Estimates, from a fitted model

For each compound: ML-estimated shear modulus [GPa]; ML-estimated melting point [K]
Ni5Pb3 = 39.9 1100
EuHfZnGe$_2$ = 46.8 1600
HoOs2 = 79 2700
Ba0.92Ni4Sb4.87Sn7.13 = 42.9 1100
Bi$_6$O = 15.4 600
Ru$_2$ScB$_2$ = 101 2100
Yb$_2$Dy$_2$Ge$_2$P$_2$O$_{15}$ = 67 1900
Rh2Fe3Si3O12 = 67 1600
BaLiCl$_3$ = 18.5 940
SrSc$_2$ = 16.4 1200
NdB$_2$Cl$_9$ = 6.8 440
AlGeP$_3$ = 55 1200
SiMg = 39.5 1200
Ba0.42Ni4Sb4.94Sn7.06 (Im-3) = 43.1 1000
Ni0.06Co0.94F2 = 36.6 1300
AlSeCu = 25.4 1200